Surrogate-model predictions

The (0001) surface of W2AuN (R-3m) was studied in ML-RPBE, where its adsorption energy of CO by RPBE equals -0.36 eV.
Within ML-DFT (r2SCAN), Rh at infinite dilution in Mo is found to have a heat of solution from its element of 0.60 eV.
Within ML-r2SCAN+rVV10, C8H8Tc2O6 (P2_1/c, monoclinic) is found to have a hole mass of 14.4 m_e.
Within ML-r2SCAN, quasi-harmonic to first order, Ga2ZnAg (C2/c, monoclinic) is found to have a mean linear thermal expansion at 300 K by r2SCAN of 22.5 10⁻⁶/K.